ML-r2SCAN+rVV10 with HSE06 band edges gives Fm-3m Au(111) on F-43m AgI(110) (remark: this method failed a lab check) an electron barrier of 1.31 eV.
ML-r2SCAN+rVV10 with HSE06 band edges predicts that Fd-3m TiW(110) [bcc (110)] on Fm-3m LaN(100) (remark: this method failed a lab check) has an electron barrier of -0.56 eV.